ML-DD-RSH-CAM gives Al$_{Ge}$ in orthorhombic Ru$_2$Ge$_3$ (remark: further charges may be stable) an acceptor ionization energy (0/-) of 0.00 eV.
ML-DFT (r2SCAN) predicts that Ba(S$_2$)$_3$ (C2/c) has an average linear thermal expansion coefficient at 300 K of 26.5 10⁻⁶/K.
ML-DFT (r2SCAN) gives Sr$_2$AcSbO$_6$ (P2$_1$/c) an electron band mass of 0.47 m0.
ML-hybrid DFT (HSE06) predicts that Si on P's site in Au3SnP7 (P21/m) (remark: further charges may be stable) has an acceptor ionization energy (0/-) of 0.00 eV.
ML-DFT (r2SCAN) predicts that La$_2$Ni$_3$AuAs$_4$ (P$\bar{4}$m2) has a plasma energy ħω_p of 3.27 eV.
ML-DFT (r2SCAN) predicts that MnCo6In5 (Cmmm) has a bulk modulus B$_0$ of 122 GPa.
ML-DFT (r2SCAN) gives Tl$_5$ReO$_6$ (C2/m) an electron band mass of 0.64 m0.
ML-r2SCAN+rVV10 with HSE06 band edges gives an InN(10$\bar{1}$0)/AgAlO$_2$(10$\bar{1}$0) junction a valence band offset of InN with respect to AgAlO$_2$ of 0.74 eV.
ML-r2SCAN+rVV10 predicts that a (100) slab of RuThO$_4$ (Cmmm) has a vacuum work function of 4.88 eV.
ML-DFT (r2SCAN) gives a (10$\bar{1}$4) slab of LiMnCrS$_3$ (R3c) a surface formation energy of 0.56 J m-2.
ML-HSE06 + spin-orbit coupling gives Al0.875Ga0.125Sb/InAs0.4375P0.5625 on InP(001) (remark: this method failed a lab check) a valence band offset of Al$_{0.875}$Ga$_{0.125}$Sb with respect to InAs$_{0.4375}$P$_{0.5625}$ of 0.69 eV.
ML-DFT (r2SCAN) predicts that Ti3RhGe2 (P63/mmc) has a shear modulus of elasticity of 57 GPa.
ML-r2SCAN+rVV10 predicts that bilayer Bi2TeSe2 (remark: this method failed a lab check) has a separation work of 0.291 J m-2.
ML-DFT (r2SCAN) gives Zr6SnSi2 (Immm) a predicted band gap of 0.00 eV.
ML-DFT (r2SCAN) gives CaTaVIr$_2$ (I$\bar{4}$m2) a formation energy from the elements of -0.58 eV/atom.
ML-r2SCAN+rVV10 predicts that Nb6GaSn (Pm-3) has a predicted band gap of 0.00 eV.